Every entry in this file is a machine-learned estimate of what the listed functional would return, not a calculated or measured result. Some random noise has been added.

What does ML-HSE06 give for the defect binding energy (pair and separate parts all uncharged, positive means bound) of the nearest-neighbour pair of the O vacancy and the Sc interstitial in α-quartz SiO2? about 2.36 eV.
With ML-r2SCAN, the relaxed work of separation (cost per unit area of detaching the film, with the impurity on the more favourable face) for Ag(111) deposited over F at a coverage of 0.32 ML on corundum-type Al2O3(0001) (remark: not checked against measurements) is about 0.9 J/m².
For a system consisting of Mo(110)/tetragonal zirconia-type ZrO2(101) with S at an areal density of 5.9 nm^-2 between film and substrate (remark: this method failed a lab check: a work of adhesion's change between two substrates), the ML-r2SCAN+rVV10 separation energy per unit area (after relaxation, impurity kept on the side that minimizes the energy) is 0.67 J/m².
The short answer is that the ML-HSE06 neutral-state binding energy for SiGe, ordered as zinc blende (the real alloy is random) with a single vanadium atom replacing Si sitting right next to Sc at an interstitial site is about 2.0 eV.
ML-r2SCAN | interstitial Sc sitting between the Nb film and the Si(110) surface (remark: an idealized interface) | segregation energy (minimum dopant energy over interface sites minus its energy within the semiconductor) | -2.2 eV
The ML-HSE06 neutral binding energy (referenced to the two isolated neutral defects, positive if pairing is favoured) for a pair of adjacent defects in SiGe comprising S occupying one Si site and the B interstitial is about 2.7 eV.
